formula & functional & remark & electron Schottky barrier [eV] \\
\hline
α-Pt$_2$Si (101)/brownmillerite-type Ca$_2$Al$_2$O$_5$ (110) & ML-r2SCAN+rVV10 with HSE06 band edges & this method failed a lab check & 3.67 \\